Surrogate-model predictions

MnAl (001)/perovskite CaSnO3 (001) junction; surrogate r2SCAN+rVV10 (remark: this method failed a lab check: work of separation); interfacial work of separation 2.5 J/m²
RuO2 (101)/FePd (101) junction; surrogate r2SCAN+rVV10; interfacial work of separation 3.35 J/m²
BaAg2 (011)/HfH2 (101) junction; surrogate r2SCAN+rVV10; interfacial work of separation 1.15 J/m²
NiMnSb (111)/TeO3 (01-12) junction; surrogate r2SCAN+rVV10 (remark: this method failed a lab check: work of separation); interfacial work of separation 5.36 J/m²
MnF2 (110)/ZnSe (110) junction; surrogate r2SCAN+rVV10; interfacial work of separation 0.33 J/m²
Rh (100)/Pm (0001) junction; surrogate r2SCAN+rVV10; interfacial work of separation 4.48 J/m²
Rh (111) on Li2SiO3 (100); surrogate r2SCAN+rVV10 (remark: this method failed a lab check: a work of adhesion's change between two substrates); interfacial work of separation 0.67 J/m²
Fd-3m Pd13Te3(100) on Pn-3m SiC2N4(100); surrogate r2SCAN+rVV10 (remark: this method failed a lab check: work of separation); interfacial work of separation 0.88 J/m²
TiSb2 (101)/LuMg (110) junction; surrogate r2SCAN+rVV10; interfacial work of separation 2.27 J/m²
NiMnSb (111)/ScPt3 (111) junction; surrogate r2SCAN+rVV10; interfacial work of separation 3.44 J/m²
Ta2Se (001)/V3S (110) junction; surrogate r2SCAN+rVV10; interfacial work of separation 1.27 J/m²
Ga (010) on tetragonal zirconia-type ZrO2 (101); surrogate r2SCAN+rVV10 (remark: this method failed a lab check: a work of adhesion's change between two substrates); interfacial work of separation 0.63 J/m²